Learned estimates of DFT results for possibly hypothetical materials (not calculations):

## F6 N2 Pu1 Zr2 [Cmmm]
ML-r²SCANh results
remark: without LO-TO splitting
highest optical phonon frequency at Γ: 773 cm^-1

## NaOsO3 [Pnma]
ML-r2SCAN results
remark: without LO-TO splitting
highest optical phonon frequency at Γ: 792 cm^-1